Machine-learning estimates, not calculations

estimated HSE06 gives manganese substituting for hafnium paired with interstitial hydrogen in monoclinic HfO2 (remark: shallow levels aren't counted) a ε(+2/+1) referenced to the valence band edge of 0.81 eV. surrogate HSE06 gives Y substituting for In next to the Be_In substitutional defect in bixbyite In2O3 (remark: shallow levels aren't counted) an energy of the 0/-1 transition above the valence band top of 1.24 eV. ML-HSE06 predicts that one S atom in place of a host N atom and an empty Ga lattice site on neighbouring sites in wurtzite GaN has a fixed-charge binding energy for S_N(+1) + v_Ga(0) → S_N–v_Ga(+1) of 1.83 eV. ML-estimated HSE06 predicts that the nearest-neighbour configuration of an extra C atom between lattice sites and the Y-on-Si substitution in 4H-SiC has a pair binding energy for a Fermi level at the valence band's top of 1.31 eV. ML-r2SCAN gives substitutional Al on the Si sublattice diffusing with a Si vacancy in fluorite-type NiSi2 a migration energy of 1.79 eV. estimated HSE06 predicts that the Sc_W-Zn_W complex in 2H-WSe2 (P63/mmc) has a binding energy, neutral complex from neutral partners of 1 eV. estimated HSE06 gives vacancy-mediated Al diffusion in ZnS (F-43m) (zinc-blende, on Zn's site, paired with a vacancy of Zn, charge -1) a migration enthalpy of 1.61 eV. ML-estimated HSE06 predicts that the Mn_Al-P_N complex in wurtzite AlN has a complex binding energy, Mn_Al(+1) + P_N(+1) → Mn_Al–P_N(+2) of 1.18 eV. ML-predicted HSE06 gives a single Hf atom replacing Al paired with Ca on the La sublattice at nearest-neighbour distance in rhombohedral LaAlO3 a complex binding energy, Ca_La(-1) + Hf_Al(+1) → Ca_La–Hf_Al(0) of 0.27 eV. estimated r2SCAN predicts that mobile interstitial Na in the +1 charge state in tetragonal ZrO2 has a migration barrier of 1.97 eV. ML-predicted HSE06 predicts that the Se_N-V_N pair, q = +2 in Si3N4 (β-phase) has a migration enthalpy of 5.16 eV. ML-HSE06 gives a F interstitial paired with an extra, interstitial Fe atom in zinc-blende GaP a binding energy evaluated at the conduction band's bottom of 0.3 eV. surrogate HSE06 gives a C atom at an interstitial site beside B replacing a Ge atom in diamond-cubic Ge (Fd-3m) an energy lowering upon pairing, B_Ge(-1) + C_i(+1) → B_Ge–C_i(0) of 1.3 eV. surrogate HSE06 predicts that the nearest-neighbour pair of the Co interstitial and the Pt_Si substitutional defect in diamond cubic Si (Fd-3m) has a binding energy (positive if they attract) (Pt_Si(0) + Co_i(+1) → Pt_Si–Co_i(+1)) of 0.63 eV. ML-HSE06 gives a Mn interstitial beside Mo substituting for Al in zinc-blende AlAs (F-43m) a neutral binding energy of 0.96 eV. ML-HSE06 gives the Al_Ti-Ta_Ti pair in anatase TiO2 (I41/amd) a binding energy for Al_Ti(-1) + Ta_Ti(+1) → Al_Ti–Ta_Ti(0) of 0.11 eV. estimated HSE06 gives a vacancy of Ce next to interstitial N in ceria (CeO2) a binding energy (attraction positive) for v_Ce(-4) + N_i(-1) → v_Ce–N_i(-5) of 0.12 eV. estimated r2SCAN gives Br migration by the vacancy mechanism in W (Im-3m) (bcc, on W's site, paired with a vacancy of W) a migration barrier of 1.87 eV. surrogate r2SCAN predicts that S migration by the interstitial mechanism in CaF2 (Fm-3m) (fluorite-type, charge +2) has an energy barrier for diffusion (excluding formation) of 1.29 eV. ML-estimated HSE06 gives one Mg atom in place of a host Si atom as a nearest neighbour of the B-on-Ge substitution in zinc-blende SiGe (F-43m) (an ordered alloy) (remark: shallow levels aren't counted) a 0/-1 thermodynamic level (from VBM) of 0.09 eV. ML-r2SCAN predicts that N interstitial carrying total charge +1 in SiO2 (α-quartz) has a migration enthalpy of 1.51 eV. ML-predicted HSE06 gives substitutional N on the O sublattice next to a Be atom at an interstitial site in corundum (Al2O3) (remark: shallow levels aren't counted) a transition level for +3/+2 relative to the VBM of 0.52 eV. ML-r2SCAN gives the +3 state of Ni on interstitial sites in ZrSiO4 (I41/amd) (zircon-type) an energy barrier for diffusion (excluding formation) of 0.6 eV. ML-predicted HSE06 gives a nearest-neighbor pair of interstitial Zn and an extra, interstitial O atom in wurtzite ZnO a binding energy (positive if they attract) (between neutral defects) of 0.38 eV. surrogate HSE06 gives one Si atom in place of a host Cu atom next to Li at a site normally held by Cu in Cu2O (Pn-3m) a binding energy of the neutral pair of 0.13 eV. ML-predicted HSE06 predicts that the La_W-Mg_W pair in 2H-WS2 (P63/mmc) has a defect-pair binding energy for La_W(+1) + Mg_W(0) → La_W–Mg_W(+1) of 1.85 eV. ML-r2SCAN gives interstitial Pd, q = +1 in GeO2 (P3121) (α-quartz) a migration energy of 0.49 eV. ML-estimated HSE06 gives the first-neighbour pair formed by a single Li interstitial and the Mg_Sn substitutional defect in cassiterite (SnO2) (remark: shallow levels aren't counted) a position of the +1/0 level above the VBM of 0.57 eV. surrogate r2SCAN predicts that the +1 state of Pd atom at an interstitial site in bixbyite Y2O3 has a long-range migration barrier of 0.84 eV. ML-estimated HSE06 gives the Ge_C substitutional defect immediately neighbouring a single Sr atom replacing C in diamond a binding energy (positive if they attract) (Ge_C(0) + Sr_C(0) → Ge_C–Sr_C(0)) of 2.11 eV. ML-HSE06 predicts that a nitrogen atom at an interstitial site beside iron replacing a gallium atom in β-Ga2O3 (remark: shallow levels aren't counted) has a thermodynamic +1/0 level above the valence band of 2.18 eV. ML-predicted HSE06 gives C on the O sublattice next to Sr substituting for Hf in HfZrO4 (Pc) (an ordered alloy) a binding energy when E_F lies at mid-gap of 2.05 eV.